Source of all values: a machine-learned model estimating the named method's output, not calculations or measurements. Some random noise has been added.

The predicted binding energy (drop in energy from two distant neutral defects to one neutral pair) for an interstitial S atom paired with Ca substituting for Al at nearest-neighbour distance in Al2O3 (C2/m), using estimated HSE06, is about 1.7 eV.
Result for the first-neighbour pair formed by an extra O atom between lattice sites and the Sn_Ti substitutional defect in anatase TiO2, estimated HSE06 level, pair stabilization energy (energy saved by combining two neutral defects into a neutral complex): about -0.5 eV.
For the complex binding energy (sum of the two neutral formation energies minus that of the neutral pair) for Na occupying one Al site in the first coordination shell of a vacancy left by a missing O atom in θ-Al2O3, the estimated HSE06 value is 6.8 eV.
Checked the estimated HSE06 defect binding energy (pair and separate parts all uncharged, positive means bound) for a defect pair in wurtzite AlN with a single Br atom replacing N next to an extra Ti atom between lattice sites and got -0.9 eV.
